P4/nmm LiOH(001) on Fm-3m NaCl(110) by ML-r²SCAN+rVV10 (remark: this method failed a lab check) -> ideal work of separation 0.32 J/m^2
RbNaPtF6 (P312, trigonal) by ML-r²SCAN -> effective mass of electrons 17.2 m₀
Cs7(CN)Br6 (R3, rhombohedral) by ML-r²SCAN -> static relative permittivity 6.54
Li2Nb4O11 (R-3c, rhombohedral), O_i, in the growth that favours it most by ML-r²SCAN with HSE06 band edges (remark: further charges may be stable) -> defect formation enthalpy with the Fermi energy at midgap 2.21 eV
ZnAl2Se4(100) [I-4]/MgBe2N2(10-11) [P-3m1] interface by ML-r²SCAN+rVV10 with HSE06 band edges -> valence band offset (ZnAl2Se4 relative to MgBe2N2) -2.10 eV
Rb3Li2UCl9 (P-3m1) by ML-r²SCAN+U -> predicted bandgap 1.82 eV
GeRu2O5 (P-1, triclinic), Vac_O^{0}, O-rich by ML-r²SCAN -> formation energy E_f 3.56 eV
monolayer Sb2Te3 on a Pd(110) electrode by ML-r²SCAN+rVV10 -> unrelaxed work of separation W_sep 2.59 J/m^2
melt-quenched amorphous aluminum tantalum yttrium oxynitride (Ta/(Al+Ta+Y) = 0.2, Y/(Al+Ta+Y) = 0.18, N/(N+O) = 0.33) by ML-r²SCAN (remark: a learned potential made the glass) -> E_form -2.53 eV atom⁻¹
HfMgCu4Zn2 (P4/mmm, tetragonal) by ML-r²SCAN -> predicted bandgap 0.00 eV
Ir2Te3 (R-3c, rhombohedral) by ML-r²SCAN -> shear elastic modulus 62 GPa
AgAu2AsS4 (I-42m, tetragonal) by ML-r²SCAN -> shear elastic modulus 12.1 GPa